ML estimates for real and hypothetical materials:

When a selenium-site vacancy in AGSe (AgGaSe2) (I-42d) is calculated with ML-r2SCAN+rVV10 with HSE06 band edges (remark: further charges may be stable), the (-/0) acceptor level above the valence band is 1.15 eV. We ran ML-DD-RSH-CAM on a substitutional nitrogen impurity at the sulfur site in kesterite silver zinc tin sulfide (remark: further charges may be stable) and found that its (-/0) acceptor level above the valence band is 1.04 eV. We ran ML-r2SCAN with HSE06 band edges on a substitutional beryllium impurity at the aluminum site in potassium aluminate (KAlO2) (R-3m) (remark: further charges may be stable) and found that its (-/0) acceptor level above the valence band is 1.73 eV. When Ti on Nb's site in LuNbO4 (P2/c) is calculated with ML-r2SCAN with HSE06 band edges (remark: further charges may be stable), the (-/0) acceptor level above the valence band is 1.01 eV. When a niobium-site vacancy in CsNbTeO6 (Ima2) is calculated with ML-r2SCAN with HSE06 band edges (remark: further charges may be stable), the (-/0) acceptor level above the valence band is 1.86 eV. We ran ML-HSE on a substitutional fluorine impurity at the selenium site in tungsten diselenide (WSe2) (P6_3/mmc) (remark: further charges may be stable) and found that its (-/0) acceptor level above the valence band is 1.43 eV. We ran ML-r2SCAN with HSE06 band edges on Mg on Ga's site in ZnGa2O4 (Fd-3m) (remark: further charges may be stable) and found that its (-/0) acceptor level above the valence band is 0.93 eV. We ran ML-HSE on P on Se's site in In6Se7 (P21/m) (remark: further charges may be stable) and found that its (-/0) acceptor level above the valence band is 0.00 eV. When Sn vacancy in Cu2CdSnSe2S2 (Fmm2) is calculated with ML-HSE (remark: further charges may be stable), the (-/0) acceptor level above the valence band is 0.75 eV. When Ni on Mg's site in SrMg2S3 (P-3m1) is calculated with ML-r2SCAN with HSE06 band edges (remark: further charges may be stable), the (-/0) acceptor level above the valence band is 2.49 eV. We ran ML-DD-RSH-CAM on Mo on P's site in SrCaZnP2 (Cmc21) (remark: further charges may be stable) and found that its (-/0) acceptor level above the valence band is 0.89 eV. We ran ML-r2SCAN with HSE06 band edges on an oxygen self-interstitial in ZrSn2O4 (P2_1/c) (remark: further charges may be stable) and found that its (-/0) acceptor level above the valence band is 0.92 eV. When a substitutional nitrogen impurity at the tellurium site in zincblende magnesium telluride is calculated with ML-r2SCAN+rVV10 with HSE06 band edges (remark: further charges may be stable), the (-/0) acceptor level above the valence band is 0.50 eV. When an iridium-site vacancy in AgIrS2 (P2_1/m) is calculated with ML-HSE (remark: further charges may be stable), the (-/0) acceptor level above the valence band is 0.79 eV. When a substitutional iodine impurity at the tellurium site in Y2Mn2Te5 (P-4m2) is calculated with ML-HSE (remark: further charges may be stable), the (-/0) acceptor level above the valence band is 1.53 eV. We ran ML-r2SCAN with HSE06 band edges on a gold-on-barium antisite in BaCa4Au2O8 (I4/mmm) (remark: further charges may be stable) and found that its (-/0) acceptor level above the valence band is 1.48 eV. We ran ML-DD-RSH-CAM on an oxygen-site vacancy in ordered Mg0.5Zn0.5O (P-4m2) (remark: further charges may be stable) and found that its (-/0) acceptor level above the valence band is 5.81 eV. When a substitutional molybdenum impurity at the arsenic site in barium hexafluoroarsenate (Ba(AsF6)2) (P1) is calculated with ML-r2SCAN+rVV10 with HSE06 band edges (remark: further charges may be stable), the (-/0) acceptor level above the valence band is 6.63 eV. When a hydrogen-site vacancy in Na2IrH5 (Pnma) is calculated with ML-r2SCAN with HSE06 band edges (remark: further charges may be stable), the (-/0) acceptor level above the valence band is 3.12 eV. When a phosphorus-on-germanium antisite in Na2GeP2 (Ibam) is calculated with ML-r2SCAN with HSE06 band edges (remark: further charges may be stable), the (-/0) acceptor level above the valence band is 1.27 eV. We ran ML-DD-RSH-CAM on a substitutional nickel impurity at the scandium site in ordered Sc0.25Al0.75N (Cm) (remark: further charges may be stable) and found that its (-/0) acceptor level above the valence band is 2.63 eV. We ran ML-DD-RSH-CAM on a substitutional cesium impurity at the barium site in BaAl2O(BO3)2 (R32) (remark: further charges may be stable) and found that its (-/0) acceptor level above the valence band is 2.74 eV. We ran ML-r2SCAN with HSE06 band edges on a substitutional chlorine impurity at the oxygen site in titanium orthosilicate (TiSiO4) (F-43m) (remark: further charges may be stable) and found that its (-/0) acceptor level above the valence band is 5.33 eV. When Cl on O's site in CaAu2O4 (I41/a) is calculated with ML-HSE (remark: further charges may be stable), the (-/0) acceptor level above the valence band is 2.93 eV.